At the ML-r2SCAN+rVV10 level, CaBi2ZrS6(1 0 -1) surface (C2/m, monoclinic) shows an IP of 5.77 eV.